MgThN2 (R-3m), Y on Th's site, in the growth that favours it most | ML-r2SCAN with HSE06 band edges (remark: further charges may be stable) | midgap formation energy: 0.11 eV
As2Te2S (R-3m), interstitial C | an ML model of the study of a defect (r2SCAN+rVV10, against HSE06's band edges) (remark: further charges may be stable) | formation energy of the defect with the Fermi level at mid-gap, under growth conditions that favour it: 3.42 eV
Nb$_{2}$PS$_{10}$ (P2$_{1}$2$_{1}$2), N atom occupying a S lattice site, growth conditions most conducive to defect formation | ML-r2SCAN+rVV10 with HSE06 band edges (remark: further charges may be stable) | midgap formation energy: 1.79 eV
AlTl$_{3}$SeS$_{5}$ (P3$_{1}$), Pb atom occupying a Tl lattice site | an ML model of the study of a defect (r2SCAN, against HSE06's band edges, with one trapped carrier's self-interaction removed) (remark: further charges may be stable) | formation energy of the defect with the Fermi level at mid-gap, under growth conditions that favour it: 0.20 eV
SrLa$_{2}$GeO$_{6}$ (R$\bar{3}$), Sr antisite on the La site, growth conditions most conducive to defect formation | ML-r2SCAN with HSE06 band edges (remark: further charges may be stable) | midgap formation energy: -0.84 eV
Ho$_{3}$LiGe$_{2}$O$_{8}$F$_{2}$ (C2/c), Te atom occupying a F lattice site, growth conditions most conducive to defect formation | ML-r2SCAN with HSE06 band edges (remark: further charges may be stable) | midgap formation energy: 3.04 eV
Ti$_{2}$ZrPb$_{3}$O$_{12}$ (Fdd2), Pb self-interstitial, growth conditions most conducive to defect formation | ML-r2SCAN with HSE06 band edges (remark: further charges may be stable) | midgap formation energy: 0.80 eV
Sr6TiO8 (Fm-3m), Ti on Sr's site, in the growth that favours it most | ML-r2SCAN with HSE06 band edges (remark: further charges may be stable) | midgap formation energy: -1.51 eV
Mg$_{2}$SrN$_{2}$ (P$\bar{3}$m1), Gd atom occupying a Sr lattice site, growth conditions most conducive to defect formation | ML-r2SCAN with HSE06 band edges (remark: further charges may be stable) | midgap formation energy: 0.12 eV
Y$_{3}$LaSe$_{6}$ (P2$_{1}$/m), Y self-interstitial, growth conditions most conducive to defect formation | ML-r2SCAN+rVV10 with HSE06 band edges (remark: further charges may be stable) | midgap formation energy: -0.44 eV
Be$_{3}$Ge$_{2}$SiAs$_{6}$ (Pna2$_{1}$), H interstitial defect | an ML model of the study of a defect (r2SCAN+rVV10, against HSE06's band edges) (remark: further charges may be stable) | formation energy of the defect with the Fermi level at mid-gap, under growth conditions that favour it: 1.99 eV
Co$_{2}$VO$_{6}$Na (P$\bar{1}$), Sc atom occupying a vanadium lattice site, growth conditions most conducive to defect formation | ML-r2SCAN with HSE06 band edges (remark: further charges may be stable) | midgap formation energy: 3.31 eV